Within ML-r2SCAN meta-GGA, SrLi2P2W2O14 (P1) is found to have a bulk modulus of 58 GPa.
Within ML-r2SCAN+rVV10, KMnAl3Ga4SbIr4 (P-1) is found to have a bulk modulus of 66 GPa.
Ba3Pt2La2 (C2/m) was studied in ML-r2SCAN meta-GGA, where its bulk modulus equals 21 GPa.
W2Th3Ca2Na6Cs6O20 (P1) was studied in ML-r2SCAN+rVV10, where its bulk modulus equals 62 GPa.
CsTe2W3S (P63/m) was studied in ML-r2SCAN+rVV10, where its bulk modulus equals 36 GPa.
CuLiGe2Se4 (P-3m1) was studied in ML-r2SCAN meta-GGA, where its bulk modulus equals 48 GPa.
Within ML-r2SCAN+rVV10, PbBe2Hf2Te2 (Cmmm) is found to have a bulk modulus of 58 GPa.
Al2Mn3Pt3 (Pmmm) was studied in ML-r2SCAN meta-GGA, where its bulk modulus equals 155 GPa.